Estimated by a model fitted to DFT

rhombohedral ZrCl2(0001) covered by cubic HgF2(111) / estimated r2SCAN+rVV10 / work of separation W_sep: 0.46 J m⁻²
rhombohedral BaGeF6(01-12) covered by hexagonal NbB2(10-11) / estimated r2SCAN+rVV10 (remark: this method failed a lab check: work of separation) / work of separation W_sep: 0.66 J m⁻²
orthorhombic La4O4Se3(110) covered by trigonal HfS2(0001) / estimated r2SCAN+rVV10 / work of separation W_sep: 0.46 J m⁻²
CsCl-type YAg(110) covered by hexagonal ZrB2(10-11) / estimated r2SCAN+rVV10 / work of separation W_sep: 2.66 J m⁻²
A15 Nb3Au(100) covered by orthorhombic Ir3Si4(100) / estimated r2SCAN+rVV10 / work of separation W_sep: 4.23 J m⁻²
defect chalcopyrite ZnIn2Se4(001) covered by tetragonal Sn(110) / estimated r2SCAN+rVV10 (remark: this method failed a lab check: work of separation) / work of separation W_sep: 1.02 J m⁻²
trigonal CaMg2Sb2(0001) covered by corundum-type Mg4Nb2O9(0001) / estimated r2SCAN+rVV10 / work of separation W_sep: 0.9 J m⁻²
tetragonal Si3Ge(110) [diamond structure (100)] covered by cubic Cu3Au(100) / estimated r2SCAN+rVV10 (remark: this method failed a lab check: work of separation) / work of separation W_sep: 2.96 J m⁻²